## a-Nb-Ti-O (cation ratio Nb:Ti = 53:47)
ML-r²SCAN+rVV10 results
remark: a learned potential made the glass
formation energy: -3.04 eV atom⁻¹

## amorphous germanium-arsenic-selenium (37 at.% Ge, 22 at.% As and 41 at.% Se)
ML-r²SCAN+rVV10 results
remark: a learned potential made the glass
formation energy: -0.07 eV atom⁻¹

## a-In-Ta-Si-O (cation ratio In:Ta:Si = 52:34:14)
ML-r²SCAN+rVV10 results
remark: a learned potential made the glass
formation energy: -2.47 eV atom⁻¹

## amorphous niobium-germanium-arsenic (8 at.% Nb, 23 at.% Ge and 69 at.% As)
ML-r²SCAN+rVV10 results
remark: a learned potential made the glass
formation energy: 0.00 eV atom⁻¹

## a-Si-Nb-Zr-O (cation ratio Si:Nb:Zr = 60:26:14)
ML-r²SCAN+rVV10 results
remark: a learned potential made the glass
formation energy: -3.00 eV atom⁻¹

## amorphous Ni69Y24Si7 oxynitride with 44% N
ML-r²SCAN+rVV10 results
remark: a learned potential made the glass
formation energy: -1.48 eV atom⁻¹

## a-Hf-Al-Ti-O (cation ratio Hf:Al:Ti = 63:28:9)
ML-r²SCAN+rVV10 results
remark: a learned potential made the glass
formation energy: -3.56 eV atom⁻¹

## amorphous Ge29Se51S20
ML-r²SCAN+rVV10 results
remark: a learned potential made the glass
formation energy: -0.19 eV atom⁻¹

## iron-silicon-boron metallic glass (72 at.% Fe, 9 at.% Si and 19 at.% B)
ML-DFT-r2SCAN results
remark: a learned potential made the glass
formation energy: -0.03 eV atom⁻¹

## amorphous arsenic-tellurium-selenium (5 at.% As, 82 at.% Te and 13 at.% Se)
ML-r²SCAN+rVV10 results
remark: a learned potential made the glass
formation energy: 0.12 eV atom⁻¹

## a-Ta-Ti-Ba-O (cation ratio Ta:Ti:Ba = 43:30:27)
ML-r²SCAN+rVV10 results
remark: a learned potential made the glass
formation energy: -3.25 eV atom⁻¹

## amorphous Sr/B-doped In$_2$O$_3$ (14 cation % Sr and 10 cation % B)
ML-r²SCAN+rVV10 results
remark: a learned potential made the glass
formation energy: -2.02 eV atom⁻¹

## a-P-In-Zr-O (cation ratio P:In:Zr = 73:15:12)
ML-r²SCAN+rVV10 results
remark: a learned potential made the glass
formation energy: -2.47 eV atom⁻¹

## a-Zr-Nb-La-Ti-O (cation ratio Zr:Nb:La:Ti = 29:28:22:21)
ML-r²SCAN+rVV10 results
remark: a learned potential made the glass
formation energy: -3.42 eV atom⁻¹

## a-(B$_{0.57}$Al$_{0.43}$)$_2$O$_3$
ML-r²SCAN+rVV10 results
remark: a learned potential made the glass
formation energy: -2.80 eV atom⁻¹

## amorphous Hf66Zr23In11 oxynitride with 39% N
ML-r²SCAN+rVV10 results
remark: a learned potential made the glass
formation energy: -2.75 eV atom⁻¹

## amorphous Ge39Te47Se14
ML-r²SCAN+rVV10 results
remark: a learned potential made the glass
formation energy: 0.01 eV atom⁻¹

## a-Al-W-Zn-O (cation ratio Al:W:Zn = 37:33:30)
ML-r²SCAN+rVV10 results
remark: a learned potential made the glass
formation energy: -2.42 eV atom⁻¹

## amorphous Al62Zr24Y14 oxynitride with 9% N
ML-r²SCAN+rVV10 results
remark: a learned potential made the glass
formation energy: -3.23 eV atom⁻¹

## amorphous As52Sn9Se39
ML-r²SCAN+rVV10 results
remark: a learned potential made the glass
formation energy: -0.03 eV atom⁻¹

## a-Si$_{0.378}$N$_{0.622}$:H (18 at.% H, mass density 2.465 g cm⁻³)
ML-r²SCAN+rVV10 results
remark: a learned potential made the glass
formation energy: -0.97 eV atom⁻¹

## amorphous barium-arsenic-sulfur (6 at.% Ba, 38 at.% As and 56 at.% S)
ML-r²SCAN+rVV10 results
remark: a learned potential made the glass
formation energy: -0.23 eV atom⁻¹

## a-Bi-Te-O (cation ratio Bi:Te = 64:36)
ML-r²SCAN+rVV10 results
remark: a learned potential made the glass
formation energy: -1.26 eV atom⁻¹

## amorphous aluminum-arsenic-tellurium-selenium (51 at.% Al, 32 at.% As, 8 at.% Te and 9 at.% Se)
ML-r²SCAN+rVV10 results
remark: a learned potential made the glass
formation energy: -0.46 eV atom⁻¹